Estimates for ideal, clean interfaces

We ran estimated r2SCAN+rVV10 on CdZnTe2(100) [zincblende (110)] on zinc telluride (110) and found that its work of interfacial separation is 0.88 J/m2. When Ti5Te4(110) on ZrPtGe(100) is calculated with estimated r2SCAN+rVV10, the work of interfacial separation is 2.02 J/m2. We ran estimated r2SCAN+rVV10 on P63/mmc La(0001) on Pm-3m ZrRu(100) and found that its work of interfacial separation is 4.09 J/m2. When rutile-type germanium dioxide (110) covered by cadmium(0001) is calculated with estimated r2SCAN+rVV10 (remark: this method failed a lab check: a work of adhesion's change between two substrates), the work of separation (WoS) is 0.7 J/m2.